Neural-network predictions for possibly hypothetical materials (not simulated directly)

compound, space group, functional, energy of the lowest plasmon mode [eV]
Cu5Se4 (copper selenide), #121, ML-r2SCAN, 2
Ca5N3, C2/c, ML-r²SCAN+rVV10, 2
Zn3Ga2Sb, P4/mmm, ML-r2SCAN, 13
WGaNi6 intermetallic, #123, ML-r2SCAN, 17
Mg2In2Pd intermetallic, #63, ML-r2SCAN, 12
ZrTa2Ni, P21/m, ML-r2SCAN, 19
RuPtGaHf intermetallic, #47, ML-r2SCAN, 17
Ba4La3ScSe8 (barium lanthanum scandium selenide), #166, ML-r²SCAN+rVV10, 3
Sr2YbGa6Cu27 intermetallic, #10, ML-r2SCAN, 12
W2Mn21B6, I4mm, ML-r2SCAN, 20
BaYCuSc, R3m, ML-r2SCAN, 10
Ba4SrCa2 intermetallic, #51, ML-r2SCAN, 6